# Machine-learning estimates for real and hypothetical materials

## Sr₂MgAu₃Mn₄ in P4̄m2
ML-DFT-r2SCAN results
free-carrier plasma frequency: 2.67 eV